Learned estimates of DFT results for possibly hypothetical materials.

[ML-PBEsol] HoIrGa3 [Pm-3m], (210) surface: surface energy = 1.52 J/m2
[ML-r2SCAN] CaRu [Cmcm]: phonon-limited resistivity at 300 K = 30.3 μΩ cm
[ML-HSE06 with spin–orbit coupling] HgxZn1−xSe (x = 0.625)/AlSb heterojunction, (001) orientation, at the in-plane lattice constant of Zn0.75Cd0.25Te (remark: this method failed a lab check): electron barrier from the first layer into the second = 1.64 eV
[ML-r2SCAN+rVV10] amorphous Ge28Sb19Si53 (remark: a learned potential made the glass): density = 4.45 g/cm³
[ML-r2SCAN+rVV10] KLiBi [P-62m], neutral Bi vacancy, Bi-rich: formation energy = 1.16 eV
[ML-r2SCAN with HSE06 band edges] RuSb/AlGaN2(0001) (remark: this method failed a lab check): electron barrier = 1.11 eV
[ML-r2SCAN+rVV10] a-SiO2-B2O3-TiO2 (21.2 mol% B2O3 and 15.8 mol% TiO2, balance SiO2) (remark: a learned potential made the glass): Young's modulus = 47.3 GPa
[ML-r2SCAN+rVV10] bilayer Mg3Pt2O5(OH)4 (remark: this method failed a lab check): work of separation = 0.734 J/m²
[ML-r2SCAN+rVV10 with HSE06 band edges] triclinic Cd4MgO7Se12 [No. 1], tellurium-for-selenium substitution, at the allowed chemical potentials that minimize its formation energy (remark: further charges may be stable): formation energy with Fermi level in mid gap = 0.28 eV
[ML-r2SCAN with HSE06 band edges] Y5Si3/Ge(111) (remark: this method failed a lab check): electron barrier = 0.39 eV
[ML-r2SCAN+rVV10] rhombohedral Cu2Ga2HfIn2Nb [No. 166]: plasma frequency = 3.83 eV
[ML-HSE06 with spin–orbit coupling] In0.4375Al0.5625As0.75Sb0.25/In0.5Al0.3125Ga0.1875As0.8125P0.1875 heterojunction, (001) orientation, at the in-plane lattice constant of GaSb (remark: this method failed a lab check): hole barrier from the first layer into the second = 0.06 eV